crystal	space group	method	remark	estimated band gap [eV]
Nd₃RuO₇	No. 38	ML-HSE06	4f levels left out	2.4